Estimated by a model fitted to DFT

{"compound": "aluminum nitride (AlN)", "system": "Sn–Lu complex (Sn_Al–Lu_Al)", "method": "ML-HSE06", "binding energy (positive if they attract) (between neutral defects) [eV]": 0.23}
{"compound": "wurtzite GaN", "space_group": "P63mc", "system": "interstitial Ga next to interstitial Ga", "method": "estimated HSE06", "remark": "shallow levels aren't counted", "transition level above valence band (+4/+2) [eV]": 1.23}
{"compound": "monoclinic HfO2", "space_group": "P21/c", "system": "Fe on Hf's site next to Li on Hf's site", "method": "ML-predicted HSE06", "binding energy (positive if they attract) (Fe_Hf(+1) + Li_Hf(+1) → Fe_Hf–Li_Hf(+2)) [eV]": 0.2}
{"compound": "α-aluminum oxide", "space_group": "#167", "system": "Te–Se complex (Te_O–Se_O)", "method": "surrogate HSE06", "binding energy (positive if they attract) (Se_O(0) + Te_O(0) → Se_O–Te_O(0)) [eV]": 0.44}
{"compound": "silicon (Si)", "system": "Li–Sb complex (Liᵢ–Sb_Si)", "method": "surrogate HSE06", "remark": "shallow levels aren't counted", "transition level above valence band (+2/0) [eV]": 0.99}
{"compound": "m-zirconium dioxide", "system": "vanadium at an interstitial site complexed with a Sc atom occupying a Zr lattice site", "method": "estimated HSE06", "binding energy (positive if they attract) (Sc_Zr(-1) + vanadium_i(-1) → Sc_Zr–vanadium_i(-2)) [eV]": 0.05}
{"compound": "4H-silicon carbide", "system": "F–Zr complex (Fᵢ–Zr_Si)", "method": "ML-predicted HSE06", "binding energy (positive if they attract) (Zr_Si(0) + F_i(-1) → Zr_Si–F_i(-1)) [eV]": 0.77}
{"compound": "quartz-type germania", "system": "P–Cd complex (P_Ge–Cd_Ge)", "method": "surrogate HSE06", "binding energy (positive if they attract) (Fermi level at mid-gap) [eV]": 1.9}